Estimates, from a fitted model

compound | ML-estimated lattice constant a [Å]
Ge1 Ir7 O8 Ru1 (space group F-43m, No. 216) | 7.28
Cs1 F6 Fe1 Rb2 (space group Fm-3m, No. 225) | 9.10
Cr1 Ga12 Ho4 (space group Im-3m, No. 229) | 9.04
Co1 Ge13 Y4 (space group P4/mnc, No. 128) | 7.59
Al<sub>0.74</sub>Co<sub>0.95</sub>Ga<sub>0.186</sub>Zn<sub>0.124</sub> (space group Pm-3m, No. 221) | 3.009
W<sub>0.9212</sub>Mo<sub>0.0588</sub>Ni<sub>0.01</sub>Fe<sub>0.01</sub> (space group Im-3m, No. 229) | 4.725
Na3 Te4 Zr1 (space group P-43m, No. 215) | 7.85
LiOsSe6 (space group R-3) | 7.84